| compound | space group | system | theory | remark | result |
|---|---|---|---|---|---|
| GeSbSe(210) surface | Pnna | - | ML-r²SCAN+rVV10 | - | surface energy 0.46 J/m2 |
| LiAlV2O4 | P2/m | - | ML-r²SCAN+U | - | hole mass 5.0 m_e |
| Ge-Te-In glass (27 at.% Te and 22 at.% In, balance Ge) | - | - | ML-r²SCAN with HSE06's shift | a learned potential made the glass; this method failed a lab check | predicted Tauc gap 0.27 eV |
| YSb3 | Cmcm | - | ML-DFT (r2SCAN) | - | predicted band gap 0.00 eV |
| MgCdS2 | Pmn21 | Gd on Mg's site, in the growth that favours it most | ML-r²SCAN+rVV10 with HSE06 band edges | further charges may be stable | formation energy with Fermi level in mid gap 0.22 eV |
| W2Pt | I4/mcm | Pt/W site exchange, charge: 0 | ML-DFT (r2SCAN) | - | energy to exchange two nearby atoms 1.47 eV |
| P6322 SrTa4O11(10-12) on R-3m CuRhO2(01-12) | - | - | ML-r²SCAN+rVV10 with HSE06 band edges | - | valence offset (film less substrate) -1.89 eV |
| CdTi6O13 | C2/m | - | ML-r²SCANh | - | electronic permittivity 5.17 |
| K(110) in contact with orthorhombic perovskite-type LaScO3(100) | - | - | ML-r²SCAN+rVV10 | this method failed a lab check | work of separation 0.46 J/m² |
| ScHfFeIr(100) surface | F-43m | - | ML-DFT (r2SCAN) | - | surface energy 2.43 J/m2 |
| Pt13Ba9 | Cmcm | - | ML-DFT (r2SCAN) | - | bulk modulus 70 GPa |
| Pd2Ga on top of Si(110) | - | - | ML-DFT (r2SCAN) | - | interface energy 0.34 J/m² |
| Li2Ti4C5 | P-3m1 | (10-12) surface | ML-DFT (PBEsol) | - | work function 3.81 eV |
| Mn3NiIr4(102) surface | Pmmm | - | ML-DFT (r2SCAN) | - | surface energy 2.59 J/m2 |
| two-layer CoBiS3 slab | - | - | ML-r²SCAN+rVV10 | this method failed a lab check | work of separation 0.436 J/m² |
| KGe2N3 | Cmc21 | - | ML-r²SCAN, quasi-harmonic to first order | - | mean linear thermal expansion at 300 K by r2SCAN 6.2 10⁻⁶/K |